# Surrogate-model predictions for possibly hypothetical materials (not simulated directly)

ML-r2SCAN run on orthorhombic Ni4PdPt7 (Immm) finished: reflectance (550 nm) = 69.9 %
ML-r²SCAN+rVV10 run on monoclinic Ba2Pd6BiAs (C2/m) finished: reflectance (550 nm) = 49.8 %
ML-r2SCAN run on CrFeCoSn (F-43m) finished: reflectance (550 nm) = 51.6 %
ML-r2SCAN run on rhombohedral Sr4Ag3 (R-3m) finished: reflectance (550 nm) = 45.7 %
ML-r2SCAN run on tetragonal MnFeCo2Si8 (P4/mmm) finished: reflectance (550 nm) = 39.6 %
ML-r2SCAN run on Sr3MnCu (P21/m) finished: reflectance (550 nm) = 55.4 %
ML-r2SCAN run on orthorhombic Mn2ZnSc3 (Pmm2) finished: reflectance (550 nm) = 47.1 %
ML-r2SCAN run on tetragonal YIn3Fe4Co3Rh (P4/nmm) finished: reflectance (550 nm) = 55.1 %
ML-r2SCAN run on GaCu32Ge3 (I4/mmm) finished: reflectance (550 nm) = 66.5 %
ML-r2SCAN run on orthorhombic CuPdZn (Cmmm) finished: reflectance (550 nm) = 61.3 %
ML-r2SCAN run on orthorhombic Sc6InZn5 (Cmmm) finished: reflectance (550 nm) = 50.1 %
ML-r2SCAN run on orthorhombic Sc14ZnCu3Ni28B7Pt18 (Pmc2_1) finished: reflectance (550 nm) = 55.1 %
ML-r2SCAN run on Pd5Sc (Cm) finished: reflectance (550 nm) = 56.5 %
ML-r2SCAN run on Ni5C16 (Pmma) finished: reflectance (550 nm) = 42.4 %
ML-r2SCAN run on tetragonal Mn2AgAl (P4/mmm) finished: reflectance (550 nm) = 52.1 %
ML-r2SCAN run on Hf2ZrSn (Cmmm) finished: reflectance (550 nm) = 51.6 %
ML-r2SCAN run on tetragonal Y2In2Pd3PtS2 (I-4m2) finished: reflectance (550 nm) = 44.1 %
ML-r2SCAN run on U3Ag20Si6 (Fm-3m) finished: reflectance (550 nm) = 57.3 %
ML-r2SCAN run on tetragonal CaCd4Ge3 (P4/mmm) finished: reflectance (550 nm) = 54.8 %
ML-r2SCAN run on trigonal Ga2Ag2PPdAu12 (P-3m1) finished: reflectance (550 nm) = 64.4 %
ML-r2SCAN run on hexagonal Ni2Ta9O6 (P-62m) finished: reflectance (550 nm) = 46.6 %
ML-r2SCAN run on tetragonal PtSr2Mg (I4/mmm) finished: reflectance (550 nm) = 56.9 %
ML-r2SCAN run on tetragonal MnFe2Ni3Rh7 (P4mm) finished: reflectance (550 nm) = 66.8 %
ML-r2SCAN run on IrCuGe2 (Pmc21) finished: reflectance (550 nm) = 50.1 %
ML-r2SCAN run on tetragonal La2NiTa3Ge4 (P-4m2) finished: reflectance (550 nm) = 48.8 %
ML-r2SCAN run on Ag2IrGa (P4/nmm) finished: reflectance (550 nm) = 60.4 %
ML-r2SCAN run on CaRu4Sb12 (Im-3) finished: reflectance (550 nm) = 50.0 %
ML-r2SCAN run on Ta6Mn3CrTe4Ru (R-3m) finished: reflectance (550 nm) = 50.4 %
ML-r2SCAN run on hexagonal W4FeGaN2 (P-6m2) finished: reflectance (550 nm) = 53.3 %
ML-r2SCAN run on orthorhombic RhCuSi2 (Pmc2_1) finished: reflectance (550 nm) = 48.5 %
ML-r2SCAN run on MgTiY2 (Fm-3m) finished: reflectance (550 nm) = 52.9 %
ML-r2SCAN run on tetragonal YZrSc2Ti9O4 (P-4m2) finished: reflectance (550 nm) = 52.7 %